Surrogate-model predictions

TaB2(10-11) (P6/mmm)/MgAl2C2(0001) (P-3m1) interface / ML-predicted r²SCAN+rVV10 (remark: this method failed a lab check: work of separation) / work of separation W_sep: 1.7 J m-2
Sr4P2O(001) (I4/mmm)/SiO2(10-11) (P3221) interface / ML-predicted r²SCAN+rVV10 / work of separation W_sep: 2.24 J m-2
Ca2SnO4(010) (Pbam)/Ag2SO4(001) (Fddd) interface / ML-predicted r²SCAN+rVV10 / work of separation W_sep: 1.07 J m-2
P63/mmc Re(10-10) on Cmcm VB(111) / ML-predicted r²SCAN+rVV10 / work of separation W_sep: 5.22 J m-2
Nb4N5(100) (I4/m)/TbN(100) (Fm-3m) interface / ML-predicted r²SCAN+rVV10 (remark: this method failed a lab check: work of separation) / work of separation W_sep: 2.34 J m-2
Cu2GeTe3(010) (Imm2)/Ba2ZnO3(001) (C2/c) interface / ML-predicted r²SCAN+rVV10 (remark: this method failed a lab check: work of separation) / work of separation W_sep: 0.91 J m-2
Ti2AlN(0001) (P63/mmc)/Na(110) (Im-3m) interface / ML-predicted r²SCAN+rVV10 / work of separation W_sep: 1.63 J m-2
PbTi3O7(001) (P21/m)/ZnS(0001)B (P63mc) interface / ML-predicted r²SCAN+rVV10 / work of separation W_sep: 0.67 J m-2
Ti3AlC(111) (Pm-3m)/Hf3Al3C5(0001) (P63/mmc) interface / ML-predicted r²SCAN+rVV10 / work of separation W_sep: 3.32 J m-2
Sn-ended Ti2SnC(0001)–Rh(111) interface / ML-predicted r²SCAN+rVV10 (remark: this method has passed no lab check, and failed one on pairs that react) / work of separation W_sep: 3.75 J m-2
Cu2WS4(001) (I-42m)/ZnGa2Se4(100) (I-4) interface / ML-predicted r²SCAN+rVV10 / work of separation W_sep: 0.19 J m-2
Pt(100) (Fm-3m)/Sb2S3(100) (Pnma) interface / ML-predicted r²SCAN+rVV10 (remark: this method failed a lab check: work of separation) / work of separation W_sep: 1.96 J m-2
BaWO4(001) (I41/a)/LaCuO2(01-12) (R-3m) interface / ML-predicted r²SCAN+rVV10 / work of separation W_sep: 0.68 J m-2
Pt(110) (Fm-3m)/ZrSiS(001) (P4/nmm) interface / ML-predicted r²SCAN+rVV10 / work of separation W_sep: 2.03 J m-2
P6/mmm AlB2(0001) on Pm-3m TbZn(111) / ML-predicted r²SCAN+rVV10 / work of separation W_sep: 3.49 J m-2
Hf(10-10) (P63/mmc)/Zr2Ni(211) (I4/mcm) interface / ML-predicted r²SCAN+rVV10 / work of separation W_sep: 3.91 J m-2
Fm-3m TbAs(100) on P6/mmm LaGa2(10-11) / ML-predicted r²SCAN+rVV10 / work of separation W_sep: 1.33 J m-2
BaNbO3(110) (Pm-3m)/Cu2ZnGeSe4(101) (I-42m) interface / ML-predicted r²SCAN+rVV10 (remark: this method failed a lab check: work of separation) / work of separation W_sep: 1.29 J m-2
Fm-3m TaN(100) on Fm-3m Rb2PtCl6(100) / ML-predicted r²SCAN+rVV10 (remark: this method failed a lab check: work of separation) / work of separation W_sep: 0.45 J m-2
CoGa3(001) (P42/mnm)/AlP(100) (F-43m) interface / ML-predicted r²SCAN+rVV10 (remark: this method failed a lab check: work of separation) / work of separation W_sep: 1.86 J m-2
Na2Te(111) (Fm-3m)/SnF3(100) (Fm-3m) interface / ML-predicted r²SCAN+rVV10 / work of separation W_sep: 0.46 J m-2
Sr(111) on Ni2Si(101) (Co2Si structure) / ML-predicted r²SCAN+rVV10 (remark: this method has passed no lab check, and failed one on pairs that react) / work of separation W_sep: 2.29 J m-2
Ru(10-10) (P63/mmc)/NdGa2(0001) (P6/mmm) interface / ML-predicted r²SCAN+rVV10 / work of separation W_sep: 4.18 J m-2
Ru(0001) (P63/mmc)/Cu3Sn(100) (Pmmn) interface / ML-predicted r²SCAN+rVV10 / work of separation W_sep: 4.09 J m-2